Estimates for ideal, clean interfaces

| compound | method | remark | W_sep [J m⁻²] |
|---|---|---|---|
| bcc V(110)/hexagonal WN(101̄0) stack | ML-estimated r²SCAN+rVV10 | - | 5.01 |
| Fm-3m AcH2(110) on P4/mbm Ta3B2(111) | ML-estimated r²SCAN+rVV10 | - | 1.83 |
| orthorhombic Rb₂Se₃(010)/orthorhombic SiS₂(010) stack | ML-estimated r²SCAN+rVV10 | - | 0.23 |
| fcc Rh(100)/tetragonal BaTiO₃(110) stack | ML-estimated r²SCAN+rVV10 | this method failed a lab check: work of separation | 1.59 |
| IrSi(011) (MnP type) with a Ce(111) overlayer | ML-estimated r²SCAN+rVV10 | this method has passed no lab check, and failed one on pairs that react | 3.7 |
| hexagonal Ti₂AlC(0001)/AlB2-type YbSi₂(101̄1) stack | ML-estimated r²SCAN+rVV10 | - | 3.52 |
| monoclinic CuAl(101̄)/hexagonal AlB₂(0001) stack | ML-estimated r²SCAN+rVV10 | - | 2.45 |
| tetragonal WSi₂(001)/tetragonal Ca₄As₂O(001) stack | ML-estimated r²SCAN+rVV10 | this method failed a lab check: work of separation | 1.22 |
| orthorhombic YGe₃(021)/orthorhombic Cu₂GeTe₃(101) stack | ML-estimated r²SCAN+rVV10 | - | 1.15 |
| c-BN(100)/rhombohedral CaCN₂(011̄2) stack | ML-estimated r²SCAN+rVV10 | - | 1.81 |
| B2 TbMg(110)/TiSi₂(021) (Cmcm) stack | ML-estimated r²SCAN+rVV10 | - | 2.47 |
| hexagonal SrAg₅(112̄1)/tetragonal Pd₄S(100) stack | ML-estimated r²SCAN+rVV10 | - | 2.81 |